Neural-network predictions for known or invented materials.

At the ML-r2SCAN level, Mn3TiSm9Li5S24 (P21) shows a high-frequency dielectric constant ε_∞ of 9.1.
At the ML-r2SCAN level, YCrO3 (R-3c) shows a static ε_r of 26.1.